Approximate values: calculated results with some random noise added.

With the approximate HSE06 with spin–orbit coupling functional, the segregation energy E_seg from the bulk for a-Ti0.50Ge0.50/Ge (contact sample 1, dopant: Sb_Ge, plane 3, site 1, NN: 4 Ge) works out to -0.43 eV.
For the Ga_Si defect at film site 8 of Si/a-Ti0.50Si0.50 interface sample 15 (coordination environment: 7 Ti, 2 Si), approximate r2SCAN (Ansatz, on VASP's structure) gives the segregation energy E_seg from the bulk as -0.13 eV.
At the approximate r2SCAN (VASP, relaxed) level, the segregation energy E_seg from the bulk for S substituting for Ge in plane 5 (site 8, 1 Ge and 3 Si neighbors) at the a-Ti0.50(Si,Ge)0.50/Si0.5Ge0.5 interface, wide sample 3 is -0.57 eV.
As for P for Si in plane 4 (site 1, with 4 Si as neighbours) at a contact of amorphous Ti0.33Si0.67 on Si, sample 1, the segregation energy E_seg from the bulk with approximate r2SCAN (VASP, relaxed) comes out at -0.38 eV.
The approximate r2SCAN (Ansatz, on VASP's structure) prediction for the segregation energy E_seg from the bulk of the Se dopant occupying Si site 2 in plane 2 of an amorphous Ti0.50Si0.50 contact to Si (2 Ti and 3 Si nearest neighbors, sample 14) is -2.2 eV.
We consider the selenium impurity occupying silicon site 8 in plane 5, surrounded by 4 Si, at an amorphous Ti0.50Si0.50 contact on silicon (wide sample 1), for which the approximate HSE06 (VASP, unrelaxed) segregation energy E_seg from the bulk is -0.27 eV.
For a system consisting of a-Ti0.50Si0.50/Si (contact sample 14, dopant: B_Si, plane 4, site 4, NN: 4 Si), the approximate HSE06 (VASP, unrelaxed, k points: 2) segregation energy E_seg from the bulk is -0.76 eV.
In approximate HSE06 with spin–orbit coupling, the segregation energy E_seg from the bulk associated with a-Ti0.33Si0.67/Si (contact sample 2, dopant: P_Si, plane 3, site 1, NN: 4 Si) is about -0.60 eV.
The value we adopt for the approximate HSE06 with spin–orbit coupling segregation energy E_seg from the bulk of a-Pt0.50Si0.50/Si (contact sample 3, dopant: As_Si, plane 3, site 1, NN: 4 Si) is -0.95 eV.
In the approximate HSE06 with spin–orbit coupling description of the Si-site B impurity in the amorphous overlayer of Ti0.50(Si,Ge)0.50/Si0.5Ge0.5 contact sample #4 (site #4, neighbors Ti ×3, Ge ×2, Si ×2), the segregation energy E_seg from the bulk is -0.40 eV.
We consider the As dopant occupying the Ge position at site 3, next to 1 Ti and 3 Ge, within amorphous Ti0.50(Si,Ge)0.50 in contact with Si0.5Ge0.5 (sample 11), for which the approximate HSE06 (Ansatz, unrelaxed) segregation energy E_seg from the bulk is about -1.0 eV.
For Ga for Si in plane 1 (site 2, with 3 Co and 4 Si as neighbours) at a contact of amorphous Co0.50Si0.50 on Si, sample 1, we find the approximate r2SCAN (VASP, relaxed, k points: 4) segregation energy E_seg from the bulk to be about -0.7 eV.
Question: For aluminum in place of germanium at site 13, coordinated to 8 Ti and 1 Si, inside the amorphous Ti0.50(Si,Ge)0.50 layer contacting the Si0.5Ge0.5 substrate (sample 3), what is the segregation energy E_seg from the bulk in approximate HSE06 (VASP, unrelaxed, k points: 2)? Answer: about -0.2 eV.
Entry for P_Ge at the a-Ti0.33(Si,Ge)0.67/Si0.5Ge0.5 interface (layer 3, site 4, neighbors: 1 Ti + 1 Ge + 3 Si, sample 4): approximate r2SCAN (VASP, relaxed) segregation energy E_seg from the bulk = -0.25 eV.
